Predictions of a model fitted to DFT for real and hypothetical materials:

Hf3Rh2Sb5 (No. 127)
functional: ML-DFT (r2SCAN)
spectral reflectance R(λ) at 550 nm: 53 %

Nb10In4SbAs (I4/mcm)
functional: ML-DFT (r2SCAN)
spectral reflectance R(λ) at 550 nm: 54 %

ZnGe3 (P21/m)
functional: ML-DFT (r2SCAN)
spectral reflectance R(λ) at 550 nm: 49 %

silver cobalt boride AgCo4B (No. 15)
functional: ML-DFT (r2SCAN)
spectral reflectance R(λ) at 550 nm: 58 %

lanthanum germanide La5Ge4 (No. 12)
functional: ML-DFT (r2SCAN)
spectral reflectance R(λ) at 550 nm: 48 %

intermetallic La8Hf8IrPt7 (No. 160)
functional: ML-DFT (r2SCAN)
spectral reflectance R(λ) at 550 nm: 53 %

barium gold silicide Ba2Au3Si (No. 25)
functional: ML-DFT (r2SCAN)
spectral reflectance R(λ) at 550 nm: 47 %

Ge2Ni3Rh2 (No. 12)
functional: ML-DFT (r2SCAN)
spectral reflectance R(λ) at 550 nm: 56 %

TaBe2 (R-3m)
functional: ML-DFT (r2SCAN)
spectral reflectance R(λ) at 550 nm: 53 %

intermetallic La6Co2Rh (No. 162)
functional: ML-r²SCAN+rVV10
spectral reflectance R(λ) at 550 nm: 53 %

Zn7Al3 (C2/m)
functional: ML-DFT (r2SCAN)
spectral reflectance R(λ) at 550 nm: 75 %

lutetium scandium indium carbide Lu3Sc3In2C (No. 10)
functional: ML-DFT (r2SCAN)
spectral reflectance R(λ) at 550 nm: 49 %